Predictions of a model fitted to DFT for materials that may not exist

With ML-r2SCAN with HSE06 band edges, we obtain for a H interstitial defect (H_i) in Na3Sn2ClF6 (R-3c) (remark: further charges may be stable) a (0/+) charge transition level above the VBM of 2.47 eV. With ML-DD-RSH-CAM, we obtain for interstitial Ta in Sr2TaN3 (C2/c) (remark: further charges may be stable) a (0/+) charge transition level above the VBM of 2.76 eV. With ML-r2SCAN with HSE06 band edges, we obtain for F incorporated on the O sublattice (FO) in Zn4BeO5 (R-3m) (remark: further charges may be stable) a (0/+) charge transition level above the VBM of 3.10 eV. With ML-r2SCAN with HSE06 band edges, we obtain for N incorporated on the O sublattice (NO) in anticotunnite dilithium oxide (remark: further charges may be stable) a (0/+) charge transition level above the VBM of 1.28 eV.